Compound & Symmetry & Method & Conduction spin splitting coefficient α [eV Å] \\
\hline
AcRhH$_{6}$ & R-3m & ML-r2SCAN + SOC & 0.0000 \\